ML-r2SCAN and HSE06 gives Zr6Na6HF18 (P1, triclinic) a highest longitudinal-optic (LO) polar mode frequency of 1100 1/cm.

ML-r2SCAN and r2SCAN+rVV10 gives ZnSrBaAs2 (Cmc21, orthorhombic) a highest longitudinal-optic (LO) polar mode frequency of 217 1/cm.

ML-r²SCAN gives K3AlF6 (P21/c) a highest longitudinal-optic (LO) polar mode frequency of 654 1/cm.

ML-r²SCAN predicts that Na4Si2S6 (C2/m, monoclinic) has a highest longitudinal-optic (LO) polar mode frequency of 611 1/cm.

ML-r2SCAN+rVV10 and r2SCAN predicts that Sn2Lu2Ba3Se4S6 (P-1, triclinic) has a highest longitudinal-optic (LO) polar mode frequency of 384 1/cm.

ML-r2SCAN+rVV10 and HSE06 gives TcH3C2O2Br2 (P-1, triclinic) a highest longitudinal-optic (LO) polar mode frequency of 3202 1/cm.

ML-r²SCAN gives BaNbSbO6 (P-31c) a highest longitudinal-optic (LO) polar mode frequency of 709 1/cm.

ML-r²SCAN gives Mg3Rb2O4 (C2/c, monoclinic) a highest longitudinal-optic (LO) polar mode frequency of 685 1/cm.